# Estimates from a network trained on simulations for materials that may not exist (not calculations)

crystal & space group & theory & CIELAB lightness \\
\hline
Y4MgCuPd3 & P4/mmm, No. 123 & ML-r2SCAN & 75.5 \\
Pa3BiSb2S9 & P-31m, No. 162 & ML-r2SCAN+rVV10 & 62.8 \\